Approximate values from a learned model:

β-Al₀.₂₅In₀.₂₅Ga₁.₅O₃/β-In₀.₂₅Ga₁.₇₅O₃ interface on a (001) β-Al₀.₅Ga₁.₅O₃ substrate / an ML model of a dielectric-dependent hybrid + SOC (remark: this method failed a lab check) / hole barrier from the first layer into the second: 0.00 eV
KTa₀.₅Sb₀.₅O₃/Na₀.₅Ag₀.₅TaO₃ interface on a (001) YAlO₃ substrate / an ML model of a dielectric-dependent hybrid + SOC (remark: this method failed a lab check) / hole barrier from the first layer into the second: -1.34 eV